Learned estimates of DFT results:

ZnTiZr (P-1, No. 2)
functional: ML-r2SCAN
figure of merit ρλ along the optimal transport axis: 17.8 ×10⁻¹⁶ Ω m²

Te<sub>2</sub>RhPt (P4mm, No. 99)
functional: ML-r2SCAN
figure of merit ρλ along the optimal transport axis: 12.6 ×10⁻¹⁶ Ω m²